Rough figures, taken from calculations and perturbed at random

With approximate HSE06, we obtain for the Lu-on-Hf substitution with the Zr_Hf substitutional defect as its nearest neighbour in baddeleyite-type HfO2 a location of ε(+1/0) above the valence band edge of 1.03 eV.

Calculations on the Au_Si-C_i pair in diamond cubic Si in Fd-3m with approximate HSE06 (remark: Au_Si–C_i(+1) can rearrange into a lower defect; Au_Si–C_i can rearrange into a lower defect) yield a +1/0 level relative to the VBM of 0.07 eV.